# Approximate values from a learned model for known or invented materials (not first-principles results)

When Al1 Co9 Ge6 Sn5 Sr2 (Pmc2_1) is calculated with ML-r2SCAN, the plasma frequency is 2.2 eV.
We ran ML-r2SCAN on C1 Cr2 Ge1 Nb1 (Cmcm) and found that its elastic shear modulus is 93 GPa.